Estimated by a model fitted to DFT

Crystal	System	Theory	Remark	Result
silicon	Ta_Si substitution next to a Si vacancy	estimated HSE06	shallow levels aren't counted	E_C − ε(0/-1) 0.58 eV
α-Al2O3	extra Cu atom between lattice sites next to substitutional Re on the Al site	estimated HSE06	shallow levels aren't counted	E_C − ε(-2/-3) 0.25 eV
4H-SiC	Cl on Si's site next to Sn on Si's site	ML-predicted HSE06	shallow levels aren't counted	+1/0 thermodynamic level below the CBM 0.97 eV
β-Ga2O3	nearest-neighbour configuration of the H_i defect and one W atom in place of a host Ga atom	surrogate HSE06	shallow levels aren't counted	energy of the +4/+3 transition below the conduction band bottom 2.67 eV
m-HfO2	Hf on O's site next to interstitial Co	ML-predicted HSE06	shallow levels aren't counted	charge transition level (+2/+1) below the conduction band minimum 2.18 eV